Approximate values: calculated results with some random noise added.

At the approximate HSE06+SOC level, the shift of the electron barrier for Sn for Si in plane 1 (site 2, with 1 Ti, 2 Ge and 2 Si as neighbours) at a contact of amorphous Ti0.33(Si,Ge)0.67 on Si0.5Ge0.5, sample 2 is -0.10 eV.
Q: What is the approximate HSE06 metastable transition level below conduction band (+1/0) for a defect pair of substitutional germanium on the zirconium site and substitutional fluorine on the oxygen site in monoclinic zirconium dioxide? A: about 1.69 eV.
The short answer is that the approximate r2SCAN+rVV10 with HSE06 band edges electron barrier for R-3m PtCoO2(0001) on P-3m1 Pd3P2S8(0001) (remark: this method failed a lab check: a barrier's change between two metals on one substrate) is about 1.14 eV.
For Al2O3 with a largely disordered CaNb metal gate, with 4.5 interfacial O atoms per nm² (remark: a learned potential made the glass), the unrelaxed work of separation at the approximate r2SCAN level of theory is about 2.99 J/m².
Based on approximate r2SCAN+rVV10 with HSE06 band edges, the valence offset (film less substrate) for AgInSe2 (110) (I-42d) deposited on Ba2CaWO6 (112) (I4/m) is estimated at about 2.8 eV.
Applied to Cr2AlC (10-10) (P6_3/mmc) deposited on PbS (100) (Fm-3m) (remark: this method failed a lab check: a barrier's change between two metals on one substrate), approximate r2SCAN+rVV10 with HSE06 band edges gives the hole barrier as 1.2 eV.
For the unrelaxed work of separation for a Ni (100) contact to 1L α-In2Se3 (tetrahedral In down) (remark: the sheet didn't stay whole), the approximate r2SCAN+rVV10 value is about 3.11 J/m².
Within approximate r2SCAN, the segregation energy (from the interior of Si) for the Ge/Si(110) heterojunction with Zn on an interfacial Ge or Si site (1.59×10¹⁴ atoms/cm²) comes to -0.8 eV.
What does approximate r2SCAN+rVV10 with HSE06 band edges give for the electron barrier from the lower sheet into the upper of the 2D heterostructure LaOBr/SnS? 0.34 eV.
This section concerns a defect pair of the zinc vacancy and substitutional aluminum on the zinc site in IGZO (InGaZnO4) (P2/m, monoclinic, alloy with ordered site occupancy) (remark: the host may rearrange around Al_Zn–v_Zn(+2); a lower state of Al_Zn–v_Zn(+2) may be missing), whose metastable transition level above valence band (+2/+1) in approximate HSE06 is about 1.33 eV.
Next is B replacing Al or Ga at the interface of Al0.5Ga0.5As grown on GaAs(001) (1.56×10¹⁴ atoms/cm²), where approximate r2SCAN puts the partition energy (inside Al0.5Ga0.5As less inside GaAs) at about 0.07 eV.
